Surrogate-model predictions

ML-estimated HSE06 predicts that the Sn-Be pair (Sn<sub>Zn</sub>–Be<sub>i</sub>) in ZnO has an E<sub>b</sub> for neutral pair from neutral constituents (energy released on pairing) of 0.01 eV.
ML-predicted HSE06 gives the Ge-Fe pair (Ge<sub>Ga</sub>–Fe<sub>i</sub>) in GaN an E<sub>b</sub> for p-type limit, E<sub>F</sub> = E<sub>v</sub> (energy released on pairing) of -1.28 eV.
estimated HSE06 gives the N-Ta pair (N<sub>O</sub>–Ta<sub>Al</sub>) in alpha-Al<sub>2</sub>O<sub>3</sub> [No. 167] (remark: shallow levels aren't counted) a (0/−) charge transition level above the VBM of 6.66 eV.
estimated HSE06 gives the Ag-Al pair (Ag<sub>Si</sub>–Al<sub>Si</sub>) in Si an E<sub>b</sub> for E<sub>F</sub> = E<sub>v</sub> + E<sub>g</sub>/2 (energy released on pairing) of 0.8 eV.
ML-predicted HSE06 gives the Y-Li pair (Y<sub>Ga</sub>–Li<sub>i</sub>) in beta-Ga<sub>2</sub>O<sub>3</sub> an E<sub>b</sub> for neutral pair from neutral constituents (energy released on pairing) of 0.07 eV.
ML-predicted HSE06 gives La on Hf's site next to interstitial F in monoclinic HfO2 [P21/c] an E<sub>b</sub> for La<sub>Hf</sub>′ + F<sub>i</sub>′ → (La<sub>Hf</sub>-F<sub>i</sub>)′′ (energy released on pairing) of 0.43 eV.
ML-HSE06 gives the Fe-Ge pair (Fe<sub>In</sub>–Ge<sub>In</sub>) in ZnGaInO<sub>4</sub> [No. 10] (an ordered alloy) an E<sub>b</sub> for Fe<sub>In</sub><sup>•</sup> + Ge<sub>In</sub><sup>•</sup> → (Fe<sub>In</sub>-Ge<sub>In</sub>)<sup>••</sup> (energy released on pairing) of -0.25 eV.
ML-HSE06 gives the Ge-Zn pair (Ge<sub>Si</sub>–Zn<sub>C</sub>) in 4H-SiC [No. 186] an E<sub>b</sub> for Ge<sub>Si</sub><sup>×</sup> + Zn<sub>C</sub><sup>×</sup> → (Ge<sub>Si</sub>-Zn<sub>C</sub>)<sup>×</sup> (energy released on pairing) of 0.19 eV.